Estimated by a model fitted to DFT

F-43m YNiBi (100) deposited on F-43m Li2AgSb (100) by estimated r²SCAN+rVV10 -> work of separation 1.7 J/m²
P6/mmm MgB2 (10-11) deposited on Ccce AuSn4 (010) by estimated r²SCAN+rVV10 -> work of separation 1.4 J/m²
I4/mmm Pt2Si (112) deposited on R-3m NaYS2 (0001) by estimated r²SCAN+rVV10 (remark: this method failed a lab check: work of separation) -> work of separation 0.5 J/m²
Pmc2_1 ScAlN2 (010) [wurtzite (10-10)] deposited on Fm-3m Rb2O (110) by estimated r²SCAN+rVV10 -> work of separation 1.7 J/m²
I4/mmm TiAl3 (101) deposited on P6_3/mmc Zn (10-10) by estimated r²SCAN+rVV10 -> work of separation 2.7 J/m²
I41/amd WB(001) on Fm-3m NaCl(100) by estimated r²SCAN+rVV10 (remark: this method failed a lab check: work of separation) -> work of separation 0.4 J/m²
P6/mmm NbAu2 (10-11) deposited on Fd-3m Mg2GeO4 (110) by estimated r²SCAN+rVV10 (remark: this method failed a lab check: work of separation) -> work of separation 2 J/m²
P-6m2 WN(10-10) on P-62m TaN(10-11) by estimated r²SCAN+rVV10 -> work of separation 2.3 J/m²
Pm-3m YZn (100) deposited on Pnma Ba3GeO (010) by estimated r²SCAN+rVV10 (remark: this method failed a lab check: work of separation) -> work of separation 1 J/m²
P4/nmm TaMoN (001) deposited on F-43m ZnTe (100) by estimated r²SCAN+rVV10 (remark: this method failed a lab check: work of separation) -> work of separation 1 J/m²
P6/mmm AlB2(10-12) on P63/mmc AgAlO2(10-10) by estimated r²SCAN+rVV10 (remark: this method failed a lab check: work of separation) -> work of separation 2 J/m²
Fm-3m Co2MnAl (100) deposited on I4/mmm Ba3In2O6 (001) by estimated r²SCAN+rVV10 (remark: this method failed a lab check: work of separation) -> work of separation 1.7 J/m²
P6/mmm VB2 (10-11) deposited on I4/mmm RbAgO (110) by estimated r²SCAN+rVV10 (remark: this method failed a lab check: work of separation) -> work of separation 0.5 J/m²
I4_1/a CaMoO4 (001) deposited on R-3 ZnTiO3 (10-14) by estimated r²SCAN+rVV10 -> work of separation 0.8 J/m²
Pnma K2SO4 (001) deposited on Fm-3m CaS (100) by estimated r²SCAN+rVV10 -> work of separation 0.3 J/m²
P6/mmm BaAg5(11-21) on Pm-3m TbHg(100) by estimated r²SCAN+rVV10 -> work of separation 2.2 J/m²
R-3 Pd20Te7 (11-20) deposited on Fm-3m Ir (100) by estimated r²SCAN+rVV10 -> work of separation 3.7 J/m²
Pnma CsPbBr3 (010) deposited on Fd-3m Co3O4 (100) by estimated r²SCAN+rVV10 -> work of separation 1 J/m²
C2/m CuAl (10-1) deposited on P6_3mc CdS (10-10) by estimated r²SCAN+rVV10 (remark: this method failed a lab check: work of separation) -> work of separation 1.1 J/m²
Pbcn Mo2C (010) deposited on R-3c Cr2O3 (01-12) by estimated r²SCAN+rVV10 (remark: this method failed a lab check: work of separation) -> work of separation 2.8 J/m²
P63/mmc Zr(0001) on Fm-3m NbC(100) by estimated r²SCAN+rVV10 -> work of separation 3.5 J/m²
Pa-3 PdAs2 (111) deposited on P6_3/mmc WS2 (0001) by estimated r²SCAN+rVV10 (remark: this method failed a lab check: work of separation) -> work of separation 0.7 J/m²
P6_3/mmc Ru (0001) deposited on I4/mmm TiAl3 (001) by estimated r²SCAN+rVV10 -> work of separation 4.9 J/m²
Fd-3m YRh2 (110) deposited on Fm-3m ZrB12 (110) by estimated r²SCAN+rVV10 -> work of separation 4.8 J/m²